Estimates, from a fitted model

The room-temperature ML-estimated C11 of Mg6Si2Ge is 120 GPa.

The room-temperature ML-estimated C11 of YRu4In12 is 160 GPa.